# Values estimated by a neural network for materials that may not exist

| Formula | Symmetry | Case | Theory | Result |
|---|---|---|---|---|
| La₂Au₂InGe | P3m1 | - | ML-r2SCAN | intensity reflection coefficient at 650 nm 53 % |
| CaZrTiZnN₄ | Cm | at a temperature of 300 K | ML-r2SCAN | median phonon lifetime (heat-carrying modes) 7 ps |
| ScN2Ag | Immm | - | ML-r2SCAN | imaginary part of the interband dielectric function at 0.75 eV 9 |
| BaRh2NiGe | I4mm | - | ML-r2SCAN | intensity reflection coefficient at 650 nm 53 % |
| auric sulfide | I4̄3m | - | ML-r²SCAN+rVV10 | phonon free energy Fph(600 K) -152 meV/atom |
| Sc₃PdO | P4/mbm | - | ML-r2SCAN | elastic stiffness constant C12 89 GPa |
| MgNiP₂O₇ | C2 | - | ML-r²SCAN+U | energy offset of the next same-spin conduction band 0.1 eV |
| W5Mo | Cmmm | - | ML-r2SCAN | ρλ 9 ×10⁻¹⁶ Ω m² |
| scandium disilicate | Fd3̄m | at a temperature of 300 K | ML-r²SCAN+U | κph with boundary scattering for 100 nm grains 5 W m-1 K-1 |
| La₈FeSe₂ | C2/m | - | ML-r2SCAN | elastic stiffness constant C13 21 GPa |
| La4Mn4Cu3Ag | Pm | - | ML-r2SCAN | imaginary relative permittivity (2nk) at 633 nm 20 |
| cubic TiC (100)/tetragonal BaMoO₄ (101) interface | - | - | ML-r²SCAN+rVV10 | minimum atom–atom distance between film and substrate 2.2 Å |
| Ba₂BiCoO₅ | I4/mmm | - | ML-r²SCAN+U | average phonon frequency ⟨ω⟩ 241 cm⁻¹ |
| Pb₄GdSb₃S₁₃ | R3m | - | ML-r2SCAN | energy offset of the next same-spin conduction band 0.3 eV |
| NiSc₃O₆ | R3̄ | - | ML-HSE06 | predicted smallest direct gap 2.7 eV |
| LaAgP₂Se₆ | P3̄1c | - | ML-r²SCAN+rVV10 shifted to the HSE06 gap | long-wavelength birefringence 0.3 |